Learned estimates of DFT results (not first-principles results):

MnNi2Bi in C2/m, no. 12, (60-1) surface plane | ML-r²SCAN+rVV10 | surface formation energy 1.0 J/m^2
K2(CO2)(CO3) in Pmn2_1, no. 31, (011) surface plane | ML-r2SCAN meta-GGA | surface formation energy 0.3 J/m^2
BaLa2TiN4 in Cmcm, no. 63, (010) surface plane | ML-r2SCAN meta-GGA | surface formation energy 0.7 J/m^2
Y6Ir5Zn in Immm, (112) surface | ML-r2SCAN meta-GGA | surface formation energy 1.4 J/m^2